Surrogate-model predictions

estimated r²SCAN+rVV10 gives a CdZnTe2(100) [zincblende (110)]/InAs(110) junction a work of separation per unit area of 1.07 J/m².
estimated r²SCAN+rVV10 predicts that a VTc(110)/Na2Te(110) junction (remark: this method failed a lab check: work of separation) has a work of separation per unit area of 1.21 J/m².
estimated r²SCAN+rVV10 predicts that an OsSi(110)/KTaO3(110) junction has a work of separation per unit area of 1.57 J/m².
estimated r²SCAN+rVV10 predicts that a CaSe(100)/CoO(100) junction has a work of separation per unit area of 0.6 J/m².